Task: estimate the ML model of a dielectric-dependent hybrid + spin-orbit coupling result for AgNbO3/CaHf0.25Sn0.75O3 on CaTiO3(001) (remark: this method failed a lab check).
Answer: ΔE_c (CaHf0.25Sn0.75O3 relative to AgNbO3) 2.3 eV

Q: What does an ML model of a dielectric-dependent hybrid + spin-orbit coupling give for β-Lu2O3/β-AlGaO3 on β-Ga2O3(010) (remark: this method failed a lab check)?
A: The ΔE_c (β-AlGaO3 relative to β-Lu2O3) is -0.6 eV.

Task: estimate the ML model of a dielectric-dependent hybrid + spin-orbit coupling result for β-Al0.25In0.25Ga1.5O3/β-Al1.25In0.5Ga0.25O3 on β-Al0.5Ga1.5O3(−201) (remark: this method failed a lab check).
Answer: ΔE_c (β-Al1.25In0.5Ga0.25O3 relative to β-Al0.25In0.25Ga1.5O3) 0.5 eV

Q: What does an ML model of a dielectric-dependent hybrid + spin-orbit coupling give for NaSbO3/SrZr0.5Sn0.5O3 on Ba0.5Sr0.5TiO3(001) (remark: this method failed a lab check)?
A: The ΔE_c (SrZr0.5Sn0.5O3 relative to NaSbO3) is 3.9 eV.

Q: What does an ML model of a dielectric-dependent hybrid + spin-orbit coupling give for LaGaO3/SrZr0.75Ti0.25O3 on KTa0.25Nb0.75O3(001) (remark: this method failed a lab check)?
A: The ΔE_c (SrZr0.75Ti0.25O3 relative to LaGaO3) is -0.9 eV.

Task: estimate the ML model of a dielectric-dependent hybrid + spin-orbit coupling result for KSbO3/KTa0.5Nb0.5O3 on La0.5Bi0.5ScO3(001) (remark: this method failed a lab check).
Answer: ΔE_c (KTa0.5Nb0.5O3 relative to KSbO3) 2.1 eV

Q: What does an ML model of a dielectric-dependent hybrid + spin-orbit coupling give for LaGaO3/BiAlO3 on La0.5Bi0.5GaO3(001) (remark: this method failed a lab check)?
A: The ΔE_c (BiAlO3 relative to LaGaO3) is -2.1 eV.

Q: What does an ML model of a dielectric-dependent hybrid + spin-orbit coupling give for β-Al0.75In0.25GaO3/β-AlGaO3 on β-Al0.25Ga1.75O3(−201) (remark: this method failed a lab check)?
A: The ΔE_c (β-AlGaO3 relative to β-Al0.75In0.25GaO3) is 0.3 eV.

Task: estimate the ML model of a dielectric-dependent hybrid + spin-orbit coupling result for LaGaO3/NaSbO3 on CaZrO3(001) (remark: this method failed a lab check).
Answer: ΔE_c (NaSbO3 relative to LaGaO3) -3.2 eV

Task: estimate the ML model of a dielectric-dependent hybrid + spin-orbit coupling result for β-Al0.25In0.5Ga1.25O3/β-Ga2O3 on β-Al0.5In0.25Ga1.25O3(010) (remark: this method failed a lab check).
Answer: ΔE_c (β-Ga2O3 relative to β-Al0.25In0.5Ga1.25O3) 0.3 eV

Q: What does an ML model of a dielectric-dependent hybrid + spin-orbit coupling give for β-(Al0.75Ga0.25)2O3/β-AlGaO3 on β-Al0.5Ga1.5O3(001) (remark: this method failed a lab check)?
A: The ΔE_c (β-AlGaO3 relative to β-Al1.5Ga0.5O3) is -0.4 eV.

Task: estimate the ML model of a dielectric-dependent hybrid + spin-orbit coupling result for La0.5Bi0.5Sc0.25Lu0.75O3/PbHf0.5Sn0.5O3 on PbSnO3(001) (remark: this method failed a lab check).
Answer: ΔE_c (PbHf0.5Sn0.5O3 relative to La0.5Bi0.5Sc0.25Lu0.75O3) -0.6 eV

Task: estimate the ML model of a dielectric-dependent hybrid + spin-orbit coupling result for Sr0.5Pb0.5Zr0.5Sn0.5O3/SrHf0.75Sn0.25O3 on BaSnO3(001) (remark: this method failed a lab check).
Answer: ΔE_c (SrHf0.75Sn0.25O3 relative to Sr0.5Pb0.5Zr0.5Sn0.5O3) 1.1 eV

Task: estimate the ML model of a dielectric-dependent hybrid + spin-orbit coupling result for AgTa0.75Nb0.25O3/Ba0.5Sr0.5HfO3 on AgTa0.75Nb0.25O3(001) (remark: this method failed a lab check).
Answer: ΔE_c (Ba0.5Sr0.5HfO3 relative to AgTa0.75Nb0.25O3) 2.1 eV

Task: estimate the ML model of a dielectric-dependent hybrid + spin-orbit coupling result for Ba0.5Sr0.5TiO3/NaSbO3 on BaTiO3(001) (remark: this method failed a lab check).
Answer: ΔE_c (NaSbO3 relative to Ba0.5Sr0.5TiO3) -1.3 eV

Q: What does an ML model of a dielectric-dependent hybrid + spin-orbit coupling give for β-Al0.25In0.5Ga1.25O3/β-(Al0.75Ga0.25)2O3 on β-In0.25Ga1.75O3(010) (remark: this method failed a lab check)?
A: The ΔE_c (β-Al1.5Ga0.5O3 relative to β-Al0.25In0.5Ga1.25O3) is 1.6 eV.